Neural-network predictions (not first-principles results).

crystal  symmetry  system  theory  E$_{form}$ [eV]
Ir$_{3}$Nd$_{5}$  P6$_{3}$/mcm, hexagonal  neutral Ir vacancy defect (Vac$_{\mathrm{Ir}}$), Ir-rich  ML-r2SCAN  1.90
TaTh$_{2}$As$_{2}$  P$\bar{4}$, tetragonal  neutral As vacancy defect (Vac$_{\mathrm{As}}$), As-rich  ML-r2SCAN  4.43